Estimates, from a fitted model

compound | ML-estimated fundamental band gap [electronvolts]
AgSb0.94Bi0.06S2 is 1.68
Ga1.7Cu0.3S2.6 is 2.55
Ag4Gd4Cs2Se9 (C2/m) is 1.79
WRu4Rb2Cs6Cl24 is 1.56
V1.5P0.5O5 is 2.23
CoLiK6Sb3 is 0.70
Na2BaP2Se6 is 2.81
KGaS2 is 3.65
Cu2Hg0.99Be0.01GeS4 is 1.40
SiAg2HgS4 is 2.20
BaP0.1Sb1.9O6 (P-31m) is 4.24
CuAl3K2O6 is 3.73
Al2CoS4 (P-3m1) is 1.91
B0.65Ga1.35O3 is 5.20
B0.94Al0.06P is 2.12
TeFe0.8Pb0.2O4 is 2.26
NdNbS4 is 1.57
In2S0.5Se2.5 is 1.65
K3AlAs0.16P1.84S8 is 3.03
Re2Te5Cl6 is 1.16
NaVCuO4 is 2.00
Y3BTeO9 is 4.32
CrGe2 is 0.36
La1.09Bi0.91S3 is 1.02
ScCuCa0.009Mg0.001O2 is 3.89
NaTi2Bi0.9Fe0.1O6 (P4mm) is 3.03
CoMnSeO is 1.71
Zn0.02Ga0.98P0.99S0.01 is 2.27
Li0.1Na0.9AsSe2 is 1.72
In1.9Ca0.1Mo3O12 is 3.79
Cs2WO2.25Cl3.75 is 3.41
HgNdKSe3 is 2.33